Formula; Symmetry; System; Method; Surface energy σ [J m-2]
ReSi; P-6m2; (30-31) surface; ML-DFT (r2SCAN); 2.63